Within ML-RPBE, the (104) surface of MnGaAl14 (P4/mmm) is found to have an energy of fluorine adsorption with the revised Perdew–Burke–Ernzerhof (RPBE) functional of -1.18 eV.
The (100) surface of IrSn (P213) was studied in ML-RPBE, where its energy of nitrogen adsorption with the revised Perdew–Burke–Ernzerhof (RPBE) functional equals 1.04 eV.